GaAlSe₂ [No. 140], Alᵢ defect
functional: ML-r²SCAN with HSE06 band edges
remark: further charges may be stable
charge-state transition level (+/0) referenced to the VBM: 0.68 eV

SrSc2TiS6 [Cmcm], Ho on Sr's site
functional: ML-DD-RSH-CAM
remark: further charges may be stable; 4f levels left out
charge-state transition level (+/0) referenced to the VBM: 1.70 eV

InGaAs₂ [No. 160], As(In) defect
functional: ML-HSE
remark: further charges may be stable
charge-state transition level (+/0) referenced to the VBM: 0.49 eV

Al₄CO₄ [No. 36], As(C) defect
functional: ML-DD-RSH-CAM
remark: further charges may be stable
charge-state transition level (+/0) referenced to the VBM: 5.45 eV

RbK₂TbV₂O₈ [No. 164], F(O) defect
functional: ML-DD-RSH-CAM
remark: further charges may be stable; 4f levels left out
charge-state transition level (+/0) referenced to the VBM: 4.00 eV

SrCaSi [No. 62], Siᵢ defect
functional: ML-r²SCAN with HSE06 band edges
remark: further charges may be stable
charge-state transition level (+/0) referenced to the VBM: 0.59 eV

Cs₂CuSb [No. 63], V(Sb) defect
functional: ML-r²SCAN with HSE06 band edges
remark: further charges may be stable
charge-state transition level (+/0) referenced to the VBM: 1.40 eV

CdZn4Se4S [Imm2], Fe on Zn's site
functional: ML-r²SCAN with HSE06 band edges
remark: further charges may be stable
charge-state transition level (+/0) referenced to the VBM: 0.66 eV